Output of a DFT surrogate for real and hypothetical materials (not simulated directly).

Ag7Se3S (Cm); ML-r²SCAN; average interband ε₂ between 800 and 2500 nm 6
BaZnCuAs2 (I-4m2); ML-r²SCAN; interband imaginary permittivity ε″ at 5 eV 9
LaMn3Bi3Rh2N2 (P1); ML-r²SCAN; mean atomic volume 19 Å3/atom
Rb2Y2B2TeO10 (P21/c); ML-r²SCAN; electron polaron effective mass 1.3 m0